Rough figures, taken from calculations and perturbed at random

| Formula | Space group | System | Theory | Remark | Result |
|---|---|---|---|---|---|
| α-Al2O3 | R-3c | C on O's site next to C on O's site | approximate DFT-HSE06 | a level of C_O–C_O may be missing | (+1/0) charge transition level above the VBM 4.26 eV |
| ZrSiO4 | I41/amd | Al on Si's site next to Al on Si's site | approximate DFT-HSE06 | - | binding energy for neutral pair from neutral constituents (energy released on pairing) 0.72 eV |
| AlN | - | pair made of N-site S and N-site S | approximate DFT-HSE06 | - | binding energy for S(N)^{0} + S(N)^{0} -> (S(N)–S(N))^{0} (energy released on pairing) 0.01 eV |
| 4H-SiC | - | pair made of Si-site Sc and Si on the C site | approximate DFT-HSE06 | - | binding energy for Sc(Si)^{0} + Si(C)^{+1} + 2 h⁺ -> (Sc(Si)–Si(C))^{+3} (energy released on pairing) 3.59 eV |
| beta-Si3N4 | P6_3/m, No. 176 | pair made of Si-site Ti and H in an interstitial position | approximate DFT-HSE06 | some electrons of Ti_Si–H_i(-3) may be the host's own | (-2/-3) charge transition level above the VBM 5.79 eV |
| wurtzite ZnO | P63mc | N on O's site next to interstitial H | approximate DFT-HSE06 | N_O–H_i(+4) may not be converged; the host may rearrange around N_O(+3) | binding energy for N(O)^{+3} + H(i)^{+1} -> (N(O)–H(i))^{+4} (energy released on pairing) -0.91 eV |
| beta-Ga2O3 | C2/m | N on O's site next to Sn on Ga's site | approximate DFT-HSE06 | - | (+1/0) charge transition level above the VBM 1.55 eV |
| monoclinic ZrO2 | - | pair made of Zr-site Ti and interstitial O | approximate DFT-HSE06 | - | (0/-2) charge transition level above the VBM 2.62 eV |
| HfO2 | Pca21 | Sc on Hf's site next to Sc on Hf's site | approximate DFT-HSE06 | the host may rearrange around Sc_Hf–Sc_Hf(+1); the host may rearrange around Sc_Hf(+1) | binding energy for Sc(Hf)^{0} + Sc(Hf)^{+1} -> (Sc(Hf)–Sc(Hf))^{+1} (energy released on pairing) 0.86 eV |
| cubic Y2O3 | - | pair made of Y-site Ge and Y-site Ge | approximate DFT-HSE06 | - | binding energy for Ge(Y)^{-1} + Ge(Y)^{+1} -> (Ge(Y)–Ge(Y))^{0} (energy released on pairing) 1.14 eV |
| diamond cubic Si | Fd-3m | In on Si's site next to Se on Si's site | approximate DFT-HSE06 | - | binding energy for Fermi level in the middle of the gap (energy released on pairing) 1.19 eV |
| zircon-type HfSiO4 | - | Al interstitial migration, charge state +1 | approximate DFT-r2SCAN | - | 3D migration energy barrier E_m 1.75 eV |
| rutile GeO2 | - | O-vacancy-assisted migration of O-site N, charge state +1 | approximate DFT-r2SCAN | - | 3D migration energy barrier E_m 2.79 eV |
| ZnS | F-43m | Ta migration by the interstitial mechanism, zinc-blende, charge +4, unpaired electrons: 1 | approximate DFT-r2SCAN | In r2SCAN a form with the displaced host atom further from the guest, or the host further rearranged, lies up to 0.2 eV below the lowest compact form | 3D migration energy barrier E_m 1.15 eV |
| HfZrO4 | Pc, No. 7 | pair made of Zr-site Al and Zr-site Y, an ordered alloy | approximate DFT-HSE06 | the host may rearrange around Al_Zr–Y_Zr(+1); the host may rearrange around Al_Zr(+1) | binding energy for Al(Zr)^{+1} + Y(Zr)^{0} -> (Al(Zr)–Y(Zr))^{+1} (energy released on pairing) 1.28 eV |
| zinc-blende SiGe | F-43m, No. 216 | pair made of Si-site B and O in an interstitial position, an ordered alloy | approximate DFT-HSE06 | B_Si(-1) can rearrange into a lower defect | binding energy for neutral pair from neutral constituents (energy released on pairing) -0.19 eV |
| quartz (SiO2) | P3_221, No. 154 | pair made of H in an interstitial position and interstitial O | approximate DFT-HSE06 | H_i–O_i(-3) may not be converged; at or just beyond a band edge in HSE06 | (-1/-3) charge transition level above the VBM 7.95 eV |
| bixbyite In2O3 | Ia-3 | Zn on In's site next to Zn on In's site | approximate DFT-HSE06 | - | (0/-2) charge transition level above the VBM 1.69 eV |
| GaP | - | pair made of Ga-site Cd and P-site Te | approximate DFT-HSE06 | - | binding energy for Cd(Ga)^{-1} + Te(P)^{+1} -> (Cd(Ga)–Te(P))^{0} (energy released on pairing) 0.98 eV |
| rhombohedral LaAlO3 | R-3c | vacancy of La next to interstitial H | approximate DFT-HSE06 | the host may rearrange around v_La–H_i(+1); the host may rearrange around v_La–H_i(0) | (+1/0) charge transition level above the VBM 0.49 eV |
| rhombohedral LiTaO3 | - | C interstitial migration, charge state -2 | approximate DFT-r2SCAN | The lowest form's or the saddle's largest moves, in the smaller cell and then in HSE06, add up to over 0.8 Å, so HSE06's value is less sure | 3D migration energy barrier E_m 1.08 eV |
| BN | F-43m | In migration by the interstitial mechanism, zinc-blende, charge +3 | approximate DFT-r2SCAN | In r2SCAN a form with the displaced host atom further from the guest, or the host further rearranged, lies up to 0.3 eV below the lowest compact form | 3D migration energy barrier E_m 4.62 eV |
| InGaZnO4 | P2/m | vacancy of O next to interstitial H, an ordered alloy | approximate DFT-HSE06 | v_O–H_i(+3) may not be converged | (+3/+1) charge transition level above the VBM 1.61 eV |
| GaAs | - | pair made of Ga-site Be and As-site O | approximate DFT-HSE06 | the host may rearrange around Be_Ga–O_As(-2); the host may rearrange around O_As(-1) | binding energy for Be(Ga)^{-1} + O(As)^{-1} -> (Be(Ga)–O(As))^{-2} (energy released on pairing) 0.16 eV |
| C | Fd-3m | Al on C's site next to Ge on C's site | approximate DFT-HSE06 | - | (+1/0) charge transition level above the VBM 2.86 eV |
| wurtzite BeO | P6_3mc, No. 186 | pair made of Be-site Li and H in an interstitial position | approximate DFT-HSE06 | - | binding energy for neutral pair from neutral constituents (energy released on pairing) 6.77 eV |
| Ru | - | Ru-vacancy-assisted migration of Ru-site Pt | approximate DFT-r2SCAN | - | E_m in the (0 0 1) plane 2.4 eV |
| sinoite (Si2N2O) | - | pair made of N on the O site and O on the N site | approximate DFT-HSE06 | - | binding energy for neutral pair from neutral constituents (energy released on pairing) 3.64 eV |
| Sc2O3 | Ia-3 | Ga migration by the interstitial mechanism, bixbyite, charge +3 | approximate DFT-HSE06 | - | 3D migration energy barrier E_m 1.35 eV |
| GaSb | F-43m | He migration by the interstitial mechanism, zinc-blende, charge 0 | approximate DFT-r2SCAN | - | 3D migration energy barrier E_m 0.75 eV |